formula	space group	system	functional	ΔE_f [eV]
NaSb2O6	Fd-3m	point defect V_Na⁰, sodium-rich environment	ML-r²SCAN	5.17
Ga8Te3S5	R3m	neutral Te vacancy, Te-rich	ML-r2SCAN+rVV10	1.89
ScNbO4	I41md	neutral O vacancy, O-rich	ML-r²SCAN	6.10
RbMn(SeCN)3	P21/c	neutral N vacancy, N-rich	ML-r²SCAN	2.57
V11MnTa3N8	R-3c	point defect Vac_N⁰, nitrogen-rich environment	ML-r²SCAN	2.50
Hf2SbN2	C2/m	point defect V_N⁰, nitrogen-rich environment	ML-r²SCAN	3.70
In2ZrN3	P-3m1	neutral In vacancy, In-rich	ML-r²SCAN	-0.42
CdBaSiS4	Ama2	point defect V_S⁰, sulfur-rich environment	ML-r2SCAN+rVV10	2.79
ZnCu6Na4P16	I-43m	point defect V_Zn⁰, zinc-rich environment	ML-r²SCAN	1.94
La3AgTe5	P3m1	point defect V_Te⁰, tellurium-rich environment	ML-r2SCAN+rVV10	2.42
BiLaO4	C2/c	point defect V_La⁰, lanthanum-rich environment	ML-r²SCAN	14.02
MoHf2O6	P2_1/c	point defect V_O⁰, oxygen-rich environment	ML-r²SCAN	5.44
MgPtF6	R-3	neutral Mg vacancy, Mg-rich	ML-r²SCAN	11.26
Sr2AsN	R-3m	point defect V_N⁰, nitrogen-rich environment	ML-r2SCANh	1.06
Ta4Hf3TiBa8O24	P4/mmm	point defect V_O⁰, oxygen-rich environment	ML-r²SCAN	6.86
SnTiS3	R-3	point defect V_S⁰, sulfur-rich environment	ML-r2SCAN+rVV10	2.33
AuPrI	P-3m1	point defect V_I⁰, iodine-rich environment	ML-r2SCAN+rVV10	2.90
Sn2Pd3RuLa3	P-62m	point defect V_La⁰, lanthanum-rich environment	ML-r²SCAN	3.64
Mn3Pd2	P-3m1	point defect V_Mn⁰, manganese-rich environment	ML-r²SCAN	1.43
Al2YO3N	Cmcm	point defect V_O⁰, oxygen-rich environment	ML-r²SCAN	6.66
LaCr2Sn20	Fd-3m	neutral Sn vacancy, Sn-rich	ML-r²SCAN	0.69
ZnGaAl4	Cmcm	neutral Ga vacancy, Ga-rich	ML-r²SCAN	0.37
SnPd3Al2	C2/m	point defect V_Al⁰, aluminum-rich environment	ML-r²SCAN	1.43
AlKSiS4	I-4	point defect V_Si⁰, silicon-rich environment	ML-r²SCAN	4.38